Approximate values: calculated results with some random noise added.

The short answer is that the approximate DFT-HSE06 2D migration barrier in the (0 0 1) plane for Cl migration by the interstitial mechanism in WS2 (P63/mmc, bulk 2H, charge -1) (remark: r2SCAN's barrier changed by -0.32 eV from the smaller supercell to the larger, so it may not be converged in the cell's size) is 1.44 eV.
The entry for iron hopping between interstitial positions in zircon-type ZrSiO4 (net charge 0, unpaired electrons: 2) records the approximate DFT-HSE06 [0 0 1] migration barrier as about 0.5 eV.
Within approximate DFT-r2SCAN, the complex binding energy (positive if bound) for (Al_Zr-Ti_Hf)^+1 from Al_Zr^0 + Ti_Hf^+1 for the complex formed by a titanium dopant on a hafnium site and an aluminum dopant on a zirconium site in ZrHfO4 (Pc, no. 7, an ordered alloy) (remark: the host may rearrange around Al_Zr–Ti_Hf(+1)) comes to about -0.20 eV.
The ideal work of separation (W_sep) that approximate r2SCAN+rVV10 assigns to V8N (110)/NiO (100) (remark: this method failed a lab check: work of separation) is about 4.2 J/m2.
The approximate DFT-r2SCAN number for the energy of segregation from the germanium interior to the interface of As in place of Ge or Si at the interface of Ge on Si0.25Ge0.75(001) (0.79×10¹⁴ per cm²) (remark: the alloy is an ordered stand-in) is 0.10 eV.
